tetragonal CuNbN₂ (space group P4₂/mnm) was studied in ML-r2SCAN (remark: without LO-TO splitting), where its ω_max(Γ) equals 813 cm^-1.
triclinic ZrSnPb₈O₂₀ (space group P1̄) was studied in ML-r2SCAN, where its formation energy per atom equals -1.34 eV per atom.
Within ML-r2SCAN, tetragonal Co₆NbTe₄ (space group P4/mmm) is found to have an incompressibility of 39.2 GPa.
A cadmium vacancy in tetragonal MgBe₂Cd₂Te₅ (space group I4̄m2) (in the growth environment that most promotes this defect) was studied in ML-r2SCAN+rVV10 with HSE06 band edges (remark: further charges may be stable), where its E_form (E_F at midgap) equals 0.26 eV.
Within ML-r2SCAN with HSE06 band edges, a nitrogen interstitial in orthorhombic Ca₂VN₃ (space group Cmce) (in the growth environment that most promotes this defect) (remark: further charges may be stable) is found to have an E_form (E_F at midgap) of 2.34 eV.
orthorhombic CuMgInTe₃ (space group C222₁) was studied in ML-r2SCAN+rVV10 (remark: without LO-TO splitting), where its ω_max(Γ) equals 272 cm^-1.
Within ML-r2SCAN+U, rhombohedral Cr₈Mo₇SbF₄₈ (space group R3̄) is found to have a predicted E_g of 2.04 eV.
orthorhombic Ti₄Pt₃Si (space group Pmm2) was studied in ML-r2SCAN, where its incompressibility equals 182 GPa.
Within ML-r2SCAN, tetragonal SmAgSe₂ (space group P4₃2₁2) is found to have an incompressibility of 55 GPa.
Within ML-r2SCAN+rVV10 with HSE06 band edges, a Cmcm ScSi(010) contact to P3̄c1 Mg₄Ta₂O₉(0001) (remark: this method failed a lab check) is found to have an n-type barrier height of 0.76 eV.
orthorhombic BaCa₆Sc₂Ru₆ (space group Pbcm) was studied in ML-r2SCAN, where its intraband plasma frequency equals 2.10 eV.
Within ML-r2SCAN, orthorhombic Zr₂Co₂Ir (space group Immm) is found to have a predicted E_g of 0.00 eV.